formula, symmetry, method, lowest plasma frequency [eV]
NdPd2B2, #139, ML-DFT-r2SCAN, 3.88
Si4RhPt2, #166, ML-DFT-r2SCAN, 4.44